Estimates from a network trained on simulations for materials that may not exist (not first-principles results):

TiMoRe2 (Fm-3m), (111) surface by ML-RPBE → adsorption energy of H by RPBE -0.79 eV
β-Al1.5In0.25Ga0.25O3/β-Al0.5In0.25Ga1.25O3 heterojunction, (010) orientation, at the in-plane lattice constant of β-Al0.5In0.5GaO3 by an ML model of a dielectric-dependent hybrid+SOC (remark: this method failed a lab check) → hole barrier from the first layer into the second -0.30 eV
trigonal TbNi3Ge12Os4Pt4 (P312) by ML-r2SCAN → plasma frequency 2.43 eV
triclinic C22H20SrV6O10 (P-1) by ML-r2SCAN+rVV10 → electron effective mass 19.8 m_e
orthorhombic SbS(PS4) (P212121) by ML-r2SCAN → static dielectric constant 9.0
tetragonal LiMnSb (P4/nmm) by ML-r2SCAN (remark: without LO-TO splitting) → highest zone-center phonon 310 cm-1
TiRu2O6 (P2/c) by ML-r2SCAN → electronic permittivity 14.3
a-P24Se32S44 by ML-r2SCAN+rVV10 (remark: a learned potential made the glass) → density 2.85 g/cm³